| Crystal | Space group | Functional | Mass per unit volume [g/cm^3] |
|---|---|---|---|
| Sc8Cr3GaSn10 | Ibam, orthorhombic | ML-DFT (r2SCAN) | 6.16 |